Machine-learning estimates, not calculations

Compound  Functional  Remark  Work of separation W_sep [J/m2]
Ag(001) on GeO2(101) (rutile structure)  estimated r²SCAN+rVV10  this method failed a lab check: a work of adhesion's change between two substrates  1.22
I4/mmm Ba2ZrS4(001)/Fd-3m ZnAl2S4(100)  estimated r²SCAN+rVV10  -  0.64
R-3m PdCoO2(01-15)/R32 Ni3S2(10-11)  estimated r²SCAN+rVV10  -  1.96
I4/m Ta4N5(100)/I4/mmm Ca4Sb2O(001)  estimated r²SCAN+rVV10  this method failed a lab check: work of separation  1.1
Im-3m Mo(110)/P63/mmc BaNiO3(10-10)  estimated r²SCAN+rVV10  this method failed a lab check: work of separation  2.15
Pm-3m TbMg(110)/Pm-3n Nb3Au(110)  estimated r²SCAN+rVV10  -  3.07
Fm-3m Ca(111)/Pm-3m YMg(110)  estimated r²SCAN+rVV10  -  1.32
Fm-3m PtSn2(111)/Pbca PdS2(001)  estimated r²SCAN+rVV10  this method failed a lab check: work of separation  0.52